Machine-learning estimates, not calculations

formula	method	remark	work of separation W_sep [J/m2]
Na₂PtO₂(001) (Immm)/BaTe₃(100) (P4̄2₁m) interface	estimated r2SCAN+rVV10	-	0.37
Li(100) (Im3̄m)/SiO₂(001) (I4̄2d) interface	estimated r2SCAN+rVV10	this method failed a lab check: work of separation	3.18
Fe(110) (Im3̄m)/CuGaS₂(101) (I4̄2d) interface	estimated r2SCAN+rVV10	this method failed a lab check: work of separation	2.09
HfMo₂(111) (Fd3̄m)/BaTe₃(101) (P4̄2₁m) interface	estimated r2SCAN+rVV10	this method failed a lab check: work of separation	3.03
Mo(110) coating on ReB₂(112̄0) (rhenium diboride structure)	estimated r2SCAN+rVV10	this method has passed no lab check, and failed one on pairs that react	5.59
VNi₃(112) (I4/mmm)/BaMg₂Sb₂(0001) (P3̄m1) interface	estimated r2SCAN+rVV10	this method failed a lab check: work of separation	2.04
Ga(001) (Cmce)/Na₃P(0001) (P6₃/mmc) interface	estimated r2SCAN+rVV10	this method failed a lab check: work of separation	1.03
Nb₃Sn(100) (Pm3̄n)/ZnGeP₂(100) (I4̄2d) interface	estimated r2SCAN+rVV10	this method failed a lab check: work of separation	3.19
I4/mcm Mo5Si3(110) on Pbcm CaNb2O4(011)	estimated r2SCAN+rVV10	this method failed a lab check: work of separation	2.63
ZrO₂(100) (Pca2₁)/CsCuO(100) (Cmcm) interface	estimated r2SCAN+rVV10	-	1.13
HfC(100) (Fm3̄m)/Li₂PdO₂(011) (Immm) interface	estimated r2SCAN+rVV10	this method failed a lab check: work of separation	0.74
Rh(001) on V2C(111) (ζ-Fe2N structure)	estimated r2SCAN+rVV10	this method has passed no lab check, and failed one on pairs that react	5.06